A fitted model's guesses for materials that may not exist.

We ran ML-r²SCAN+U on K3AmZnO6 (Immm) and found that its predicted band gap is 1.42 eV.

We ran ML-DFT-r2SCAN on Ba5Nb4O15 (P-3c1) and found that its predicted band gap is 3.37 eV.